These calculated values have been blurred a little, so none is exact

approximate HSE06 predicts that Sc replacing Hf complexed with Ti replacing Hf in monoclinic hafnium oxide in P2_1/c (remark: the host may rearrange around Sc_Hf–Ti_Hf(+1)) has a (+1/0) level relative to the valence band maximum of 0.06 eV.
approximate HSE06 gives a C substitutional complexed with a Pt substitutional in silicon an acceptor ionization energy (0/-1) of 0.72 eV.
approximate HSE06 predicts that F on O's site next to interstitial H in α-Al2O3 in R-3c (remark: a lower state of F_O–H_i(+3) may be missing) has an E_bind (F_O⁺¹ + H_i⁺¹ + h⁺ → (F_O–H_i)⁺³, > 0 is attractive) of 0.44 eV.